Estimated by a model fitted to DFT

the cubic TiRe (100)/tetragonal IrO2 (100) interface was studied in estimated r²SCAN+rVV10, where its separation work equals 5.51 J/m2. the orthorhombic Co2Si (101)/TiSi2 (001) (Fddd) interface was studied in estimated r²SCAN+rVV10, where its separation work equals 4.53 J/m2. Pnma NiSi(111) on I4/mcm Ta5Si3(101) was studied in estimated r²SCAN+rVV10, where its separation work equals 4.29 J/m2. Within estimated r²SCAN+rVV10, the hexagonal Ti2AlN (0001)/tetragonal CuAl2 (101) interface is found to have a separation work of 3.91 J/m2.